ML-r2SCAN+rVV10 with HSE06 band edges predicts that D019 Ti₃Al(101̄0) deposited on monoclinic SrNb₂O₆(101) (remark: this method failed a lab check) has an n-SBH of 0.30 eV.